However they are worded, all statements below give machine-learned estimates of the named method's results, not calculations or measurements. Some random noise has been added.

At the ML-predicted DFT (r2SCAN) level, the separation energy per unit area (after relaxation, impurity kept on the side that minimizes the energy) for VN(110) coated with Cr(110), with 8.4 atoms/nm² of oxygen at the boundary (remark: not checked against measurements) is 1.7 J m⁻².
Based on ML-predicted r²SCAN+rVV10, the relaxed separation work (lower of the values for leaving the impurity on the film or on the substrate) for Au(001) in contact with SnO2(100) across an interface containing 9.9 sulfur atoms per square nanometre (remark: this method failed a lab check: a work of adhesion's change between two substrates) is estimated at 0.4 J m⁻².
Based on ML-predicted DFT (r2SCAN), the work of separation for Fe(110) on PdCoO2(01-12) with a sheet density of 7.0e14 chlorine atoms per cm² trapped beneath the film (remark: not checked against measurements) is estimated at about 0.0 J m⁻².
The table lists the ML-predicted DFT (r2SCAN) relaxed separation energy per unit area for Ni(111) on VN(110) with carbon at a dose of 8.4e14 cm^-2 where the two meet (remark: not checked against measurements) as 3.5 J m⁻².
Q: What is the ML-predicted r²SCAN+rVV10 relaxed work of separation for a layer of Pt(111) on a substrate of baddeleyite-type ZrO2(001) with 11.2 magnesium atoms per square nanometre sandwiched between them (remark: this method failed a lab check: a work of adhesion's change between two substrates)? A: 1.9 J m⁻².
Question: For an interface holding zirconium at 3/4 monolayer coverage between Ir(001) and β-gallia-type Al2O3(100) (remark: this method failed a lab check: a work of adhesion's change between two substrates), what is the relaxed adhesion energy (work per area to split the interface, minimized over which surface keeps the impurity) in ML-predicted r²SCAN+rVV10? Answer: 1.99 J m⁻².
For the Nb(110)/TiAl-terminated Ti3AlN(111) junction incorporating oxygen at 1/2 monolayer coverage (remark: not checked against measurements), the interfacial work of separation at the ML-predicted DFT (r2SCAN) level of theory is about 2.9 J m⁻².
The relaxed work of adhesion that ML-predicted DFT (r2SCAN) assigns to Nb2O5(111) coated with W(110), with 13.9 nitrogen atoms per square nanometre at the boundary (remark: not checked against measurements) is 0.04 J m⁻².
As for the Rh(001)/AlF3(10-10) interface after the addition of 1.3e15 silicon atoms per square centimetre (remark: this method failed a lab check: a work of adhesion's change between two substrates), the relaxed adhesion energy (work per area to split the interface, minimized over which surface keeps the impurity) with ML-predicted r²SCAN+rVV10 comes out at 0.33 J m⁻².
Next is the Cu(001)/W2C(111) interface with nitrogen at 12.2 atoms per nm² (remark: not checked against measurements), where ML-predicted DFT (r2SCAN) puts the interfacial work of separation (both surfaces relaxed, impurity retained by the one that binds it more strongly) at 1.7 J m⁻².
Entry for Co(0001) in contact with rock salt-type TaN(110) across an interface containing oxygen at 11.0 atoms per nm² (remark: not checked against measurements): ML-predicted DFT (r2SCAN) relaxed adhesion energy (work per area to split the interface, minimized over which surface keeps the impurity) = about 0.9 J m⁻².
The work of separation (relaxed separated slabs minus the joined interface, per unit area, with the impurity on its preferred side) obtained with ML-predicted DFT (r2SCAN) for an overlayer of Ag(001) on TiN(001) with nitrogen at 0.20 monolayer coverage at the buried interface (remark: not checked against measurements) is 0.8 J m⁻².
Entry for a film of In(101) on NiSi(011) with a sheet density of 1.1e15 carbon atoms per cm² at the interface (remark: not checked against measurements): ML-predicted DFT (r2SCAN) relaxed work of separation (cost per unit area of detaching the film, with the impurity on the more favourable face) = about 0.7 J m⁻².
The table lists the ML-predicted DFT (r2SCAN) separation energy per unit area (after relaxation, impurity kept on the side that minimizes the energy) for ScB2(10-11) covered first with a sheet density of 8.8e14 fluorine atoms per cm² and then with Ca(111) (remark: not checked against measurements) as 1.5 J m⁻².
Applied to an interface holding 7.6 fluorine atoms per square nanometre between Sb(0001) and B-terminated ScB2(11-21) (remark: this method has passed no lab check, and failed one on pairs that react), ML-predicted r²SCAN+rVV10 gives the separation energy per unit area (after relaxation, impurity kept on the side that minimizes the energy) as 0.52 J m⁻².
